{"compound": "amorphous C62W38 at 2.598 g/cm³", "method": "ML-r2SCAN+rVV10", "remark": "a learned potential made the glass", "elastic modulus [GPa]": 361}
{"compound": "TiV8Mo3", "space_group": "P3m1", "system": "(11-20) surface", "method": "ML-DFT-r2SCAN", "surface energy per unit area [J/m2]": 2.95}
{"compound": "F-43m TbNiSb(110) on P63/mmc WSe2(0001)", "method": "ML-r2SCAN+rVV10 with HSE06 band edges", "remark": "4f levels left out", "band offset VBM(TbNiSb) − VBM(WSe2) [eV]": 0.87}
{"compound": "Mn7As8", "space_group": "Fm-3m", "system": "neutral As vacancy, As-rich", "method": "ML-DFT-r2SCAN", "formation energy E_f [eV]": 1.44}
{"compound": "InNb6", "space_group": "R-3", "system": "(10-11) surface", "method": "ML-DFT-r2SCAN", "surface energy per unit area [J/m2]": 2.17}
{"compound": "InGaAs2", "space_group": "R3m", "system": "interstitial arsenic", "method": "ML-r2SCAN with HSE06 band edges", "remark": "further charges may be stable", "(0/+1) donor level above the valence band [eV]": 0.39}
{"compound": "LuGaSe3", "space_group": "P6_3/mmc", "method": "ML-DFT-r2SCAN", "compression modulus [GPa]": 31.2}
{"compound": "orthorhombic Ag3PSe4(010)/orthorhombic yttrium fluoride (010) heterojunction, fit 2", "method": "ML-r2SCAN+rVV10 with HSE06 band edges", "band offset VBM(Ag3PSe4) − VBM(YF3) [eV]": 4.98}
{"compound": "LiAc4PtO8", "space_group": "C2/c", "system": "(010) surface, from the bulk band edges", "method": "ML-DFT-HSE06", "ionization potential [eV]": 4.07}
{"compound": "Sn10GeO8F10", "space_group": "P-42_1c", "method": "ML-r2SCAN+rVV10 and HSE06", "low-frequency dielectric constant": 18.7}
{"compound": "CaNi2TeO6", "space_group": "R3", "method": "ML-r2SCAN+U and HSE06", "ion-clamped dielectric constant": 3.85}
{"compound": "VNb3", "space_group": "Immm", "method": "an ML model of the bands' velocities (r2SCAN, with PBEsol's spin-orbit correction)", "Drude plasma frequency calculated with r2SCAN [eV]": 5.54}
{"compound": "LiMoSbO6", "space_group": "R3", "method": "ML-DFT-r2SCAN", "low-frequency dielectric constant": 25.1}
{"compound": "Zr15Ni16Ga14Sb2", "space_group": "I-42m", "method": "ML-DFT-r2SCAN", "compression modulus [GPa]": 139}
{"compound": "P63/mmc PdTe(10-10) on Fm-3m YSb(100)", "method": "ML-r2SCAN+rVV10", "remark": "this method failed a lab check", "separation work [J/m2]": 0.84}
{"compound": "RhCu2Mn", "space_group": "R3m", "system": "(0001) surface", "method": "ML-DFT-r2SCAN", "WF [eV]": 4.59}
{"compound": "RbKZnSn", "space_group": "P2_1/m", "method": "ML-DFT-r2SCAN", "ΔHf [eV atom⁻¹]": -0.23}
{"compound": "Ru11H6Na2N6O", "space_group": "Ima2", "method": "ML-r2SCAN+rVV10", "estimated E_gap [eV]": 0.00}
{"compound": "Mg2RhPt", "space_group": "Fm-3m", "method": "ML-DFT-r2SCAN", "plasma frequency [eV]": 6.41}
{"compound": "SrMgLaSbO6", "space_group": "Pc", "method": "ML-DFT-r2SCAN", "CBM effective mass [m₀]": 0.54}
{"compound": "UH12Se8Te6", "space_group": "P-1", "method": "ML-r2SCAN+rVV10", "effective hole mass [m₀]": 3.9}
{"compound": "NaGaS2", "space_group": "R-3m", "method": "ML-DFT-r2SCAN", "high-frequency dielectric constant ε∞ (r2SCAN)": 5.77}
{"compound": "KLiBeAlH7", "space_group": "P4_2/m", "method": "ML-DFT-HSE06", "estimated E_gap [eV]": 4.94}
{"compound": "amorphous As29Te10Se55S6", "method": "ML-DFT-HSE06", "remark": "a learned potential made the glass", "estimated band gap (tail states excluded) [eV]": 2.01}